About these data: all values are estimated by a machine-learned model of the named method and are neither calculated nor measured. Some random noise has been added.

ML-HSE06 predicts the E_bind (neutral pair from neutral constituents, positive = bound) for a Cl-for-As substitution neighboring a F-for-As substitution in zincblende AlAs to be 1.3 eV.
In the case of a Li_{W}-Na_{i} pair in 2H-tungsten(IV) selenide, the association energy for neutral defects (energy cost of separating the pair) from ML-HSE06 is 1.9 eV.
Result for a pair made of a Bi substitutional on N and a Cu substitutional on B in hexagonal boron nitride, ML-HSE06 level, binding energy (positive if they attract) (between neutral defects): 4.3 eV.
For a pair made of Sn on the In site and B on the In site (SnIn–BIn) in indium phosphide, the E_b (neutral defects, positive means attraction) expected from ML-HSE06 is about 0.5 eV.
